Machine-learning estimates, not calculations

Task: estimate the ML-predicted HSE result for a Co interstitial complexed with a Cl atom occupying an O lattice site in monoclinic zirconium dioxide [P21/c, #14] (remark: shallow levels aren't counted).
Answer: (0/-) charge transition level above the VBM 4.89 eV

Task: estimate the ML-HSE result for Li on C's site next to Ti on Si's site in 4H-SiC [P63mc] (remark: shallow levels aren't counted).
Answer: (2+/+) charge transition level above the VBM 0.42 eV

Q: What does estimated HSE give for Re on Hf's site next to interstitial vanadium (V, which isn't a vacancy) in HfO2 [Pca21]?
A: The complex binding energy (Fermi level at the conduction band minimum, energy cost of separating the pair) is -0.4 eV.

Q: What does ML-HSE give for a Cu interstitial complexed with a C interstitial in alpha-quartz silica (remark: shallow levels aren't counted)?
A: The (-/3-) charge transition level above the VBM is 7.76 eV.